amorphous Si-Hf-O-N (cation ratio Si:Hf = 59:41, N/(N+O) = 0.46) / ML-r2SCAN with HSE06's shift (remark: a learned potential made the glass; this method failed a lab check) / estimated Tauc gap: 4.04 eV
amorphous Si49Al44Zr7 oxide / ML-DFT (r2SCAN) (remark: a learned potential made the glass) / static dielectric constant: 6.20
Ba0.5Sr0.5TiO3/BiYO3 heterojunction on a (001) SrTiO3 substrate / an ML model of a dielectric-dependent hybrid+SOC (remark: this method failed a lab check) / electron barrier from the first layer into the second: 1.26 eV
amorphous Ga–Ge–Te (32 at.% Ga, 25 at.% Ge and 43 at.% Te) / ML-hybrid DFT (HSE06) (remark: a learned potential made the glass) / estimated gap without tail states: 1.62 eV
Ga2InTe3 [C2/m, No. 12], nitrogen at the tellurium position (NTe), at the chemical potential limit most favorable to the defect / ML-r2SCAN+rVV10 with HSE06 band edges (remark: further charges may be stable) / formation energy with Fermi level in mid gap: 2.05 eV
ScNiGa2/SiGe(110) / ML-DFT (r2SCAN) / interface energy: 0.65 J/m²
AlCaF5 [C2/c, No. 15], nickel at the aluminum position (NiAl) / ML-hybrid DFT (HSE06) (remark: further charges may be stable) / transition level above valence band (0/-1): 2.87 eV
CoFeB [Ima2, No. 46] / ML-DFT (r2SCAN) / resistivity at 300 K: 25.6 μΩ cm
Li5K27Si32 [P1, No. 1] / ML-hybrid DFT (HSE06) / estimated band gap: 2.01 eV
TiLaSbS6 (11-20) [P6_322, No. 182] / an ML model of the study of adsorption in HSE06+D4 (starting from r2SCAN+rVV10's structures) / adsorption energy of CO by HSE06+D4: -0.61 eV
amorphous silicon phosphorus oxide (P/(Si+P) = 0.07) / ML-r2SCAN with HSE06's shift (remark: a learned potential made the glass; this method failed a lab check) / estimated Tauc gap: 8.03 eV
ZrCuAl5 [P4/mmm] / ML-DFT (r2SCAN) / plasma frequency: 5.47 eV
ordered Cd0.75Zn0.25S [P-43m, No. 215], cobalt at the zinc position (CoZn) / ML-r2SCAN with HSE06 band edges (remark: further charges may be stable) / transition level above valence band (+1/0): 0.33 eV
amorphous HfYInAlOx (Hf:Y:In:Al = 63:16:11:10) / ML-r2SCAN+rVV10 (remark: a learned potential made the glass) / Young's modulus: 138 GPa
amorphous Sn67Sc33 oxide / ML-r2SCAN+rVV10 (remark: a learned potential made the glass) / Young's modulus: 132 GPa
amorphous C–S (38 at.% C and 62 at.% S) / ML-r2SCAN+rVV10 (remark: a learned potential made the glass) / density: 2.33 g/cm³
cubic TiW(100) [bcc (100)]/cubic zinc aluminate (100), coincidence cell 2 / ML-r2SCAN+rVV10 (remark: this method failed a lab check) / work of separation: 3.43 J/m²
InSnZn2O4 [R-3m, No. 166] / ML-hybrid DFT (HSE06) / estimated band gap: 0.00 eV
BaGeAsRhO8 [P21/m] / ML-DFT (r2SCAN) (remark: without LO-TO splitting) / highest zone-center phonon: 763 cm-1
ScBa2O4 (011) [P2_1/c, No. 14], from the bulk band edges / ML-r2SCAN+U / ionization potential: 4.29 eV
amorphous Sr63Si37 oxide / ML-DFT (r2SCAN) (remark: a learned potential made the glass) / static dielectric constant: 10.6
RuAg35 (10-11) [P-6m2, No. 187] / ML-DFT (r2SCAN) / surface energy: 1.00 J/m2
Hg0.3125Mg0.6875Se0.125Te0.875/CdS0.1875Te0.8125 heterojunction on a (001) CdTe substrate / ML-HSE06+SOC (remark: this method failed a lab check) / hole barrier from the first layer into the second: -0.19 eV
Ti5Li7O12 [C2/m, No. 12] / ML-hybrid DFT (HSE06) / estimated band gap: 0.99 eV